- ZnGa4S7 (C2): ML-r2SCANh (remark: without LO-TO splitting) highest phonon wavenumber at q = 0 (without LO–TO splitting) 398 cm-1
- Pd$_2$IrTa (No. 38): ML-r2SCAN (remark: without LO-TO splitting) highest phonon wavenumber at q = 0 (without LO–TO splitting) 213 cm-1
- zinc orthosilicate (No. 62): ML-HSE06 (remark: without LO-TO splitting) highest phonon wavenumber at q = 0 (without LO–TO splitting) 1007 cm-1
- Sn$_2$Rb$_2$SbAs (No. 20): ML-r2SCAN (remark: without LO-TO splitting) highest phonon wavenumber at q = 0 (without LO–TO splitting) 214 cm-1
- Mg$_4$Ca$_2$Si$_2$GeO$_{12}$ (No. 1): ML-r2SCAN0 (remark: without LO-TO splitting) highest phonon wavenumber at q = 0 (without LO–TO splitting) 1018 cm-1
- GdTi2RhSe4O15 (Pmn21): ML-r2SCAN (remark: without LO-TO splitting) highest phonon wavenumber at q = 0 (without LO–TO splitting) 894 cm-1
- Bi$_2$SnP$_4$O$_{14}$ (No. 2): ML-r2SCAN (remark: without LO-TO splitting) highest phonon wavenumber at q = 0 (without LO–TO splitting) 1203 cm-1
- Al$_4$ZnO$_7$ (No. 15): ML-r2SCAN (remark: without LO-TO splitting) highest phonon wavenumber at q = 0 (without LO–TO splitting) 937 cm-1
- Nb$_5$Fr$_5$Cl$_4$O$_{10}$F$_6$ (No. 38): ML-r2SCAN (remark: without LO-TO splitting) highest phonon wavenumber at q = 0 (without LO–TO splitting) 942 cm-1
- SrGdCl5 (C2/c): ML-r2SCAN+rVV10 (remark: without LO-TO splitting) highest phonon wavenumber at q = 0 (without LO–TO splitting) 268 cm-1
- C$_{15}$H$_{14}$N$_2$O (No. 2): ML-r2SCAN+rVV10 (remark: without LO-TO splitting) highest phonon wavenumber at q = 0 (without LO–TO splitting) 3209 cm-1
- MgAuSe$_2$ (No. 84): ML-r2SCAN+rVV10 (remark: without LO-TO splitting) highest phonon wavenumber at q = 0 (without LO–TO splitting) 300 cm-1
- LuIn3O6 (Ia-3): ML-r2SCAN+U (remark: without LO-TO splitting) highest phonon wavenumber at q = 0 (without LO–TO splitting) 623 cm-1
- Sr$_4$GdO$_{10}$B$_3$ (No. 8): ML-r2SCAN (remark: without LO-TO splitting) highest phonon wavenumber at q = 0 (without LO–TO splitting) 1343 cm-1
- WAl$_2$O$_6$ (No. 162): ML-r2SCAN+U (remark: without LO-TO splitting) highest phonon wavenumber at q = 0 (without LO–TO splitting) 856 cm-1
- SnTi$_2$Mg$_2$O$_8$ (No. 12): ML-r2SCAN (remark: without LO-TO splitting) highest phonon wavenumber at q = 0 (without LO–TO splitting) 714 cm-1
- BaZnSiO$_4$·H$_2$O (No. 9): ML-r2SCAN (remark: without LO-TO splitting) highest phonon wavenumber at q = 0 (without LO–TO splitting) 3443 cm-1
- ZnTiMg$_2$Y$_2$Ge$_2$O$_{12}$ (No. 1): ML-r2SCANh (remark: without LO-TO splitting) highest phonon wavenumber at q = 0 (without LO–TO splitting) 791 cm-1
- WNi$_8$Sc$_2$Ba$_3$O$_{16}$ (No. 152): ML-r2SCANh (remark: without LO-TO splitting) highest phonon wavenumber at q = 0 (without LO–TO splitting) 753 cm-1
- CsBa2Nb2PO10 (Aem2): ML-HSE06 (remark: without LO-TO splitting) highest phonon wavenumber at q = 0 (without LO–TO splitting) 1089 cm-1
- GaBe$_4$KB$_3$P$_7$ (No. 6): ML-r2SCAN (remark: without LO-TO splitting) highest phonon wavenumber at q = 0 (without LO–TO splitting) 807 cm-1
- GaRu (No. 198): ML-r2SCAN (remark: without LO-TO splitting) highest phonon wavenumber at q = 0 (without LO–TO splitting) 261 cm-1
- Ti$_6$BN$_3$ (No. 11): ML-r2SCAN (remark: without LO-TO splitting) highest phonon wavenumber at q = 0 (without LO–TO splitting) 678 cm-1
- yttrium oxytungstate (No. 13): ML-r2SCAN (remark: without LO-TO splitting) highest phonon wavenumber at q = 0 (without LO–TO splitting) 855 cm-1